ML-r2SCAN gives orthorhombic Li7Ge2 in Cmmm, orthorhombic an incompressibility of 31.7 GPa.
ML-RPBE predicts that the (100) tetragonal Hf4Fe4Sn7 surface in I4/mmm, tetragonal has a CO adsorption energy (RPBE) of -1.91 eV.